Estimated by a model fitted to DFT

surrogate r2SCAN+rVV10 gives a Fe (100)/NbFeSb (110) stack (remark: this method failed a lab check: work of separation) a work of separation of 3.51 J/m².
surrogate r2SCAN+rVV10 predicts that P-3m1 SnS2(0001) on P63mc ZnS(0001)A has a work of separation of 0.31 J/m².